Neural-network predictions (not simulated directly).

ML-RPBE gives the NiAg2F4 (100) surface (P2_1/c) an E_ads of CO (RPBE) of -0.52 eV.